Surrogate-model predictions for real and hypothetical materials (not first-principles results).

Tl2HgMnCl6 (P-1)
functional: ML-HSE06
estimated bandgap: 2.72 eV

amorphous (Lu2O3)0.379(HfO2)0.483(SiO2)0.138
functional: ML-r2SCAN+rVV10
remark: a learned potential made the glass
energy of formation: -3.68 eV/atom

Ge2TeP4SeS5 (Cm)
functional: ML-r2SCAN+D4
isotopically pure average lattice thermal conductivity at 300 K (r2SCAN, BTE): 2.01 W/m·K

NaGdSe2 (R-3m), (0001) surface, from the bulk band edges
functional: ML-r2SCAN+rVV10
VBM depth below vacuum: 3.44 eV